ML estimates for real and hypothetical materials (not first-principles results):

[ML-r2SCAN shifted to the HSE06 gap] CaTl4I3O12 in Im-3m, no. 229: predicted E_onset − Eg = 0.297 eV
[ML-DFT (r2SCAN)] V6RuGa intermetallic in Pm-3, no. 200: volume-normalised absorption cross-section of a small spherical particle in water over 400–700 nm = 10.9 μm²/μm³
[ML-DFT (r2SCAN)] Pt4InSi3 (platinum indium silicide) in Pm, no. 6: formation enthalpy with spin-orbit coupling = -0.63 eV atom⁻¹
[ML-DFT (r2SCAN)] SrMg2V3 intermetallic in P6/mmm, no. 191: lowest plasma frequency ωp = 1.95 eV
[ML-DFT (r2SCAN)] SrSn(PO4)2 in C2/m, (20-1) surface: mean of the two principal surface stresses (tension positive) = 1.19 N/m
[ML-DFT (r2SCAN)] Au3Rh4Pt4Sn8Mg in P-4m2, no. 115: ε1 at 633 nm = -2.2
[ML-DFT (r2SCAN)] La2Rh3PtGe4 (lanthanum rhodium platinum germanide) in P-4m2, no. 115: plasma frequency along the direction where it is highest = 4.60 eV
[ML-DFT (r2SCAN)] Mg3LuSrLiN4 in P2_1/m, no. 11: predicted smallest valence-to-conduction band separation at the same k-point = 2.34 eV
[ML-r2SCAN+rVV10] RbAcS2 (rubidium actinium sulfide) in P6_3/mmc, no. 194, at 300 K: median MFP of heat-carrying phonons = 26.0 nm
[ML-r2SCAN+rVV10] Ba2Y3O6 in C2/m: universal anisotropy factor AU = 0.207
[ML-DFT (r2SCAN)] Ba3Ti4Ca5 in P-1: stiffness matrix element C33 = 36 GPa
[ML-r2SCAN+rVV10 shifted to the HSE06 gap] FrRb2Mg2I7 (francium rubidium magnesium iodide) in I4/mmm, no. 139: refractive index at 589 nm = 1.97
[ML-r2SCAN + SOC] BiSbSe4 in C2/c, no. 15: spin splitting ΔEVB = 0.00 meV
[ML-DFT (r2SCAN)] Sc4IrZn3 intermetallic in P4/mmm, no. 123: absorptance averaged over the solar spectrum in the opaque limit = 46.5 %
[ML-r2SCAN+rVV10] amorphous 66SnO2-27.7GeO2-6.4Ga2O3 (mol%) (remark: a learned potential made the glass): average nearest-neighbor bond length = 1.993 Å
[ML-DFT (r2SCAN)] MoTmO4F in C2/m, no. 12: energy of the next conduction band above the lowest one = 0.20 eV